A fitted model's guesses for materials that may not exist (not simulated directly)

We ran ML-DFT-r2SCAN on the (01-15) Hf5Y3N8 surface (R-3m) and found that its specific surface energy is 1.7 J/m².
We ran ML-r²SCAN+D3 on Si8Sb46Se46 glass (at.%) (remark: a learned potential made the glass) and found that its ΔE_form is -0.1 eV per atom.
When RuAl2(111) grown on KNbO3(010), lattice match 3 is calculated with ML-r²SCAN+rVV10 (remark: this method failed a lab check), the work per unit area to separate the interface into two free surfaces is 1.4 J/m².
We ran ML-DFT-r2SCAN on CsCeHF6 (C2) and found that its mh* is 21 m0.
When Hf0.39Si0.38Al0.23O0.754N0.754 glass is calculated with ML-DFT-r2SCAN (remark: a learned potential made the glass), the low-frequency dielectric constant is 14.
We ran ML-r²SCAN+rVV10 on amorphous B42Ta31Ge27 oxynitride with 11% N (remark: a learned potential made the glass) and found that its per-atom formation energy is -2.3 eV per atom.
When LaTcO4Br (C2/m) is calculated with ML-DFT-HSE06, the predicted bandgap is 1.6 eV.
When Ba10Ca5La12S39 (Ama2) is calculated with ML-r²SCAN and r²SCAN+rVV10, the static k value is 15.
When Hf3Ba3LuF21 (P-1) is calculated with ML-PBE0, the static k value is 10.
We ran ML-DD-RSH-CAM on In on Mg's site in La3Mg3Ag3As2P4 (P-1) (remark: further charges may be stable) and found that its transition level ε(0/+1) measured from the VBM is 0.9 eV.
We ran ML-HSE06 + spin-orbit coupling on an InxGa1−xAs (x = 0.5)/In0.5Ga0.5As0.9375P0.0625 heterostructure grown on In0.1875Al0.8125As0.8125Sb0.1875(001) (remark: this method failed a lab check) and found that its valence band offset of In0.5Ga0.5As with respect to In0.5Ga0.5As0.9375P0.0625 is 0.0 eV.
When Ge18As31S51 glass (at.%) is calculated with ML-r²SCAN+D3 (remark: a learned potential made the glass), the predicted band gap excluding tail states is 2.0 eV.
We ran ML-DFT-HSE06 on Ag vacancy in AgCdGaTe3 (Cm) (remark: further charges may be stable) and found that its acceptor ionization energy (-1/0) is 0.1 eV.
We ran ML-DFT-r2SCAN on Pb3NiPr5 (P63/mcm) (remark: 4f levels left out) and found that its predicted bandgap is 0.0 eV.
When C_O in Bi3SbO7 (P-1) (in the growth regime where the defect forms most readily) is calculated with ML-r²SCAN with HSE06 band edges (remark: further charges may be stable), the defect formation energy at mid-gap is 5.1 eV.
We ran ML-DFT-r2SCAN on RuSb in contact with β-Ga2O3(010) and found that its energy per unit interface area is 1.6 J/m².
We ran ML-DFT-r2SCAN on MoCo2Sr3O9 (P-3m1) and found that its average electron effective mass is 3 m0.
We ran ML-r²SCAN+rVV10 on Si0.78Sr0.22O1.166N0.41 glass (remark: a learned potential made the glass) and found that its per-atom formation energy is -2.5 eV per atom.
When an InxAl1−xSb (x = 0.25)/In0.5Al0.5As0.5Sb0.5 heterostructure grown on InAs(001) is calculated with ML-HSE06 + spin-orbit coupling (remark: this method failed a lab check), the valence band offset of In0.25Al0.75Sb with respect to In0.5Al0.5As0.5Sb0.5 is 0.3 eV.
We ran ML-r²SCAN+rVV10 on bilayer MgAc2S4 (remark: this method failed a lab check) and found that its energy per unit area required to separate the layers is 0.37 J/m².
We ran ML-r²SCAN with HSE06 band edges on interstitial H in Mg3Al2Si3O12 (Ia-3d) (in the growth that favours it most) (remark: further charges may be stable) and found that its defect formation energy at mid-gap is 1.5 eV.
When Ag3RhAu2S6 (R-3m) is calculated with ML-DFT-r2SCAN, the average electron effective mass is 0.4 m0.
When SnWO4(010) grown on Ba2BiSbO6(01-12) is calculated with ML-r²SCAN+rVV10 (remark: this method failed a lab check), the work per unit area to separate the interface into two free surfaces is 0.8 J/m².
When TiO5P (P4/n) is calculated with ML-r²SCAN+rVV10 (remark: without LO-TO splitting), the maximum zone-center phonon frequency (no LO-TO splitting) is 1186 cm⁻¹.
When the Al2O3–crystalline ZnRu interface is calculated with ML-DFT-r2SCAN (remark: a learned potential made the glass), the unrelaxed work of adhesion is 1.2 J/m².
When the BAs(110)/Cu2GeSe3(010) interface is calculated with ML-r²SCAN+rVV10 with HSE06 band edges, the valence band offset of BAs with respect to Cu2GeSe3 is 0.0 eV.
We ran ML-DFT-r2SCAN on Sb in dilute solid solution in fcc aluminum and found that its dissolution energy from the elemental solute is 1.4 eV.
When Pb2CsF5 (Imma) (for T = 300 K) is calculated with ML-DFT-r2SCAN, the lattice thermal conductivity κl in the absence of isotopic disorder is 0.8 W/(m K).
When Al3K3Te3Se2S (C222) is calculated with ML-GW (G₀W₀@r²SCAN), the predicted bandgap is 4.0 eV.
We ran ML-DFT-PBEsol on the (110) AlZnPt4CrHf surface (P4/mmm) and found that its specific surface energy is 1.9 J/m².
When ZrSi in contact with CdTe(001) is calculated with ML-DFT-r2SCAN, the energy per unit interface area is 0.6 J/m².
We ran ML-r²SCAN+rVV10 on Sn4TeSe3 (Pm) (for T = 300 K) and found that its lattice thermal conductivity κl in the absence of isotopic disorder is 1.3 W/(m K).